These calculated values have been blurred a little, so none is exact.

The entry for Zn0.5Cd0.25Mg0.25S0.6875Se0.3125/Zn0.875Mg0.125S0.125Se0.875 on ZnSe(001) records the approximate HSE06 + SOC conduction band offset E_c(Zn₀.₈₇₅Mg₀.₁₂₅S₀.₁₂₅Se₀.₈₇₅) − E_c(Zn₀.₅Cd₀.₂₅Mg₀.₂₅S₀.₆₈₇₅Se₀.₃₁₂₅) as about 0.00 eV.
We report the approximate r2SCAN+rVV10 with HSE06 band edges conduction band offset E_c(Sr₂SnS₄) − E_c(PbSe) for Ama2 Sr2SnS4(100) on Fm-3m PbSe(110) as 1.8 eV.
For the energy change on segregation from the bulk of B for Si in plane 2 (site 1, with 4 Si as neighbours) at a contact of amorphous Zr0.50Si0.50 on Si, sample 3, approximate r2SCAN (VASP, relaxed) yields -0.7 eV.
The approximate r²SCAN result for the (+1/-1) level relative to the valence band maximum of interstitial F in 4H-SiC (P63mc) is 0.37 eV.
For Sn_Si in the film at the a-Ti₀.₅₀Si₀.₅₀/Si interface (sample 10, site 1, neighbors: 1 Ti, 3 Si), the electron Schottky barrier shift Δφ_Bn at the approximate HSE06 + SOC level of theory is -0.1 eV.
Checked the approximate HSE06 change in the band offsets of Si relative to Si₀.₇₅Ge₀.₂₅ for N in place of Ge or Si at the interface of Si on Si0.75Ge0.25(001) (1.66×10¹⁴ per cm²) (remark: another sort of site lies lower; the alloy is an ordered stand-in; a nearly equal site gives another shift) and got -0.06 eV.
Within approximate r²SCAN, the grain boundary segregation free energy for the Ta(Tl) alloy at 750 K comes to -0.38 eV.
Our approximate r²SCAN estimate of the unrelaxed interfacial separation energy per unit area for the interface between crystalline MoTa and HfO₂, interfacial oxygen 2 nm⁻² (remark: a learned potential made the glass) is 2.86 J/m^2.
Approximate HSE06 | an oxygen vacancy defect neighboring a gallium vacancy defect in InGaZnO₄ (P2/m, an ordered alloy) (remark: the host may rearrange around v_Ga–v_O(+2); a lower state of v_Ga–v_O(+2) may be missing) | metastable (+2/+1) level's depth below the conduction band minimum | 2.03 eV
The approximate HSE06 number for the site energy when replacing aluminum in the interior of AlN, with the main interface site taken as zero of Zn replacing Al or Ga at the interface of AlN grown on GaN(0001) (2.85×10¹⁴ per cm²) is 0.18 eV.
Approximate r²SCAN predicts the solute–vacancy pair binding energy (negative = repulsive) for Re migration by the vacancy mechanism in Ta (Im-3m, bcc, on Ta's site, paired with a vacancy of Ta) to be about 0.2 eV.
